Please note that all values here are machine-learned estimates of the indicated method's results, not actual calculations or measurements. Some random noise has been added.

Note on an interstitial Ag atom taken up by the V_Ga defect in GaN (remark: all defects neutral): defect-pair binding energy with ML-HSE06 is about 7.9 eV.
The ML-HSE06 functional places the defect-pair binding energy for Sb on the S sublattice and the Ta-on-Zn substitution in adjacent positions in the ZnS (F-43m) lattice (remark: all defects neutral) at 3.31 eV.
Method: ML-HSE06; property: defect-pair binding energy (all species neutral, positive for attraction); structure: the Mn_i defect as a nearest neighbour of substitutional Ga on the In site in zinc-blende InP; value: 0.4 eV.
Method: ML-HSE06; property: binding energy (separated minus paired, all defects neutral); structure: the Cu-on-W substitution adjacent to an added H atom on top of the layer in monolayer WS2; value: about 2.6 eV.
The pair binding energy obtained with ML-HSE06 for a pair of adjacent defects in litharge-type SnO comprising the C_i defect and Ti substituting for Sn (remark: all defects neutral) is 1.64 eV.
The predicted neutral-state binding energy for Sb substituting for Se as a nearest neighbour of C at a site normally held by Se in ZnSe (F-43m), using ML-HSE06, is 0.97 eV.
Note on the nearest-neighbour pair of a single Cr atom replacing Te and one Li atom adsorbed on the sheet in monolayer MoTe2: binding energy (energy released when two neutral defects form a neutral pair) with ML-HSE06 is 1.7 eV.
Modelling the nearest-neighbour configuration of Ba on the Mo sublattice and the Fe_Mo substitutional defect in bulk 2H-MoS2 with ML-HSE06, one finds that the binding energy (neutral pair relative to its separate neutral parts, positive if bound) is 1.48 eV.
For Y2O3 (Ia-3) containing Sn on the Y sublattice and the Li-on-Y substitution as nearest neighbours, ML-HSE06 gives the binding energy (neutral pair relative to its separate neutral parts, positive if bound) as 4.62 eV.
Applied to the nearest-neighbour pair of Si substituting for Zn and substitutional Pd on the Zn site in ZnO (P63mc) (remark: all defects neutral), ML-HSE06 gives the binding energy as about 1.6 eV.
What does ML-HSE06 give for the pair dissociation energy (energy needed to split the neutral pair into isolated neutral defects) of a defect pair in ZnTe with C on the Te sublattice next to a single C atom replacing Te? -0.3 eV.
Within the ML-HSE06 approximation, the defect-pair binding energy (all species neutral, positive for attraction) for the nearest-neighbour pair of P at a site normally held by La and interstitial Na in La2O3 (P-3m1) takes the value about 0.67 eV.
For interstitial Mn immediately neighbouring the Li_i defect in Sc2O3, we find the ML-HSE06 pair binding energy (neutral charge states, negative if unbound) to be 0.5 eV.
The ML-HSE06 result for the binding energy (neutral pair relative to its separate neutral parts, positive if bound) of the nearest-neighbour configuration of the Ca-on-Ge substitution and the Hf_i defect in quartz-type GeO2 is about 8.1 eV.
With exchange and correlation described by ML-HSE06, the neutral-state binding energy for the 1NN complex of the Mn_Al substitutional defect with substitutional P on the Al site in rhombohedral LaAlO3 is 1.2 eV.
